Predictions of a model fitted to DFT for materials that may not exist (not simulated directly):

| Compound | Method | Potential step due to the interface dipole [eV] |
|---|---|---|
| orthorhombic SiSe$_{2}$(110) covered by orthorhombic YAlO$_{3}$(110) | ML-r2SCAN+rVV10 | 0.45 |
| cation-ordered rock-salt Li$_{3}$NbO$_{4}$(100) covered by cubic CdSe(100) | ML-r2SCAN+rVV10 | 0.92 |
| trigonal SrMg$_{2}$As$_{2}$(0001) covered by bcc K(110) | ML-r2SCAN+rVV10 | -0.30 |
| orthorhombic SrH$_{2}$(100) covered by hexagonal Ru(10-10) | ML-r2SCAN+rVV10 | 1.80 |
| rhombohedral NaErS$_{2}$(10-14) covered by spinel Mg$_{2}$GeO$_{4}$(110) | ML-r2SCAN+rVV10 | 0.33 |
| rock-salt MgO(100) covered by hexagonal Zr$_{3}$Al$_{3}$C$_{5}$(0001), fit 2 | ML-r2SCAN+rVV10 | 1.80 |
| cubic Si(110) covered by tetragonal Ba$_{3}$TiS$_{5}$(001) | ML-r2SCAN+rVV10 | -1.86 |
| hexagonal Sc$_{2}$O$_{2}$S(0001) covered by hexagonal WN(10-12) | ML-r2SCAN+rVV10 | 0.91 |